Predictions of a model fitted to DFT for real and hypothetical materials.

Task: estimate the ML-r2SCAN+rVV10 with HSE06 band edges result for the Ba3As14(010)/LiI(110) interface, coincidence cell 2.
Answer: valence offset (film less substrate) 0.96 eV

Q: What does ML-r2SCAN+rVV10 with HSE06 band edges give for Cmc21 Ge2ON2(110) on Pbca HfO2(001)?
A: The valence offset (film less substrate) is 0.71 eV.

Q: What does ML-r2SCAN+rVV10 with HSE06 band edges give for the Si3Ge(112) [diamond structure (110)]/CoF2(101) interface?
A: The valence offset (film less substrate) is 2.64 eV.

Q: What does ML-r2SCAN+rVV10 with HSE06 band edges give for F-43m AlP(110) on I41/amd YPO4(100)?
A: The valence offset (film less substrate) is 3.59 eV.

Q: What does ML-r2SCAN+rVV10 with HSE06 band edges give for the SrTiO3(100)/YN(100) interface?
A: The valence offset (film less substrate) is -1.70 eV.

Task: estimate the ML-r2SCAN+rVV10 with HSE06 band edges result for the Bi12GeO20(110)/SiO2(100) (P41212) interface.
Answer: valence offset (film less substrate) 1.91 eV

Task: estimate the ML-r2SCAN+rVV10 with HSE06 band edges result for the BaSiO3(001)/PbSe(110) interface, coincidence cell 2.
Answer: valence offset (film less substrate) -2.83 eV

Q: What does ML-r2SCAN+rVV10 with HSE06 band edges give for the ZrSiO4(110)/CdCN2(01-12) interface?
A: The valence offset (film less substrate) is -2.35 eV.

Q: What does ML-r2SCAN+rVV10 with HSE06 band edges give for the BaO(100)/Zr3GeO8(001) interface?
A: The valence offset (film less substrate) is 2.01 eV.

Q: What does ML-r2SCAN+rVV10 with HSE06 band edges give for the cubic ZnS(110)/Y3TaO7(010) interface?
A: The valence offset (film less substrate) is 0.54 eV.

Q: What does ML-r2SCAN+rVV10 with HSE06 band edges give for the CaPdF6(11-20)/KMgH3(100) interface?
A: The valence offset (film less substrate) is -2.65 eV.

Q: What does ML-r2SCAN+rVV10 with HSE06 band edges give for the SnO2(101)/OsSb2(010) interface?
A: The valence offset (film less substrate) is -2.28 eV.

Task: estimate the ML-r2SCAN+rVV10 with HSE06 band edges result for the KZnF3(110)/GeSb2Te4(0001) interface.
Answer: valence offset (film less substrate) -4.43 eV

Q: What does ML-r2SCAN+rVV10 with HSE06 band edges give for the WO3(001)/Mg3BN3(10-10) interface?
A: The valence offset (film less substrate) is -2.00 eV.

Q: What does ML-r2SCAN+rVV10 with HSE06 band edges give for the CaO(100)/Ca2Si(011) interface?
A: The valence offset (film less substrate) is -3.83 eV.

Task: estimate the ML-r2SCAN+rVV10 with HSE06 band edges result for the CaO(100)/Bi2O2Se(103) interface, coincidence cell 2.
Answer: valence offset (film less substrate) -0.98 eV